Estimated by a model fitted to DFT

At the ML-HSE06 level, a Lu_Zr substitution paired with a Cr_i interstitial in HfZrO4 in Pc (an ordered alloy) (remark: shallow levels aren't counted) shows a -2/-3 thermodynamic level (from VBM) of 5.34 eV. At the estimated HSE06 level, a C atom occupying a Si site next to a Nb atom occupying a Si site in α-quartz SiO2 (remark: shallow levels aren't counted) shows a transition level above valence band (+1/0) of 4.23 eV. According to surrogate HSE06, Li at an interstitial site and the W_Hf substitutional defect side by side in baddeleyite-type HfO2 (remark: shallow levels aren't counted) has a transition level for +1/0 relative to the VBM of 4.51 eV. According to ML-HSE06, a nearest-neighbor pair of a F interstitial and Sb at an Al site in θ-Al2O3 (remark: shallow levels aren't counted) has a E(+2/+1) − E_VBM of 0.07 eV.